# Output of a DFT surrogate for known or invented materials (not simulated directly)

Task: estimate the ML-HSE06 hybrid DFT result for the (101) surface of orthorhombic Ca3TiO5 (No. 62) (from the bulk band edges).
Answer: electron affinity (EA) 0.71 eV

Q: What does ML-HSE06 hybrid DFT give for the (010) surface of monoclinic CsSbS2 (No. 15) (from the bulk band edges)?
A: The electron affinity (EA) is 2.02 eV.

Task: estimate the ML-HSE06 hybrid DFT result for the (110) surface of Sc2PO4(AsO4) (I-4m2) (from the bulk band edges).
Answer: electron affinity (EA) 3.13 eV

Q: What does ML-HSE06 hybrid DFT give for the (100) surface of orthorhombic KZn(CO3)(OH) (No. 31) (from the bulk band edges)?
A: The electron affinity (EA) is 1.27 eV.